Properties predicted by machine learning (not calculations):

orthorhombic KAsSe2O8 in C222
functional: ML-r²SCAN+U shifted to the HSE06 gap
onset of direct absorption at 1 per μm: 4.88 eV

orthorhombic RuTaP in Pnma
functional: ML-DFT-r2SCAN
Debye temperature of the mean phonon frequency: 432 K

tetragonal AlCd2AgSe4 in I-42m
functional: ML-DFT-r2SCAN
Young's modulus: 43.4 GPa

orthorhombic Sr3As2O in Pbam
functional: ML-r²SCAN+rVV10 shifted to the HSE06 gap
onset of direct absorption at 1 per μm: 1.63 eV

junction between In0.5Al0.0625Ga0.4375As and Ge (substrate: Si(001))
functional: ML-HSE06+SOC
predicted first layer's gap: 0.66 eV

tetragonal Zn4TeSe2S in I-42m
functional: ML-r²SCAN+rVV10 and r²SCAN
size of hydrostatic d: 0.05 pC/N

Ag4PbP10 in R3m
functional: ML-r²SCAN shifted to the HSE06 gap
refractive index at long wavelengths: 3.45

monoclinic Ta2N6H10S in P21/c
functional: ML-r²SCAN+rVV10 shifted to the HSE06 gap
Abbe number: 15.7

orthorhombic La5CuTmO10 in Ibam
functional: ML-DFT-r2SCAN
distance to the next valence band of its spin: 0.221 eV

monoclinic SnBa3As in P21/m
functional: ML-r²SCAN+rVV10
rms Fermi velocity: 2.83 ×10⁵ m/s

monoclinic Ag3InPd2Sc2 in Cm
functional: ML-DFT-r2SCAN
cohesive energy: 3.92 eV/atom

tetragonal Ag2ScGdAs4 in P4mm
functional: ML-DFT-r2SCAN
interband ε2 (1.5 eV): 14.2

monoclinic TaCu9As2S12 in Cm, T/K = 300
functional: ML-DFT-r2SCAN
median free path (heat carriers): 100 nm

monoclinic BaGeFeS4 in P21/m
functional: ML-r²SCAN+rVV10
Debye temperature: 236 K

K-terminated KMgF3(001) (cubic perovskite type)/Au(111) interface
functional: ML-r²SCAN+rVV10
remark: this method failed a lab check
work of adhesion (at most twice the metal's surface energy): 0.363 J/m²

orthorhombic Y2SrSe4 in Pnma
functional: ML-r²SCAN and r²SCAN+rVV10
refractive index: 2.48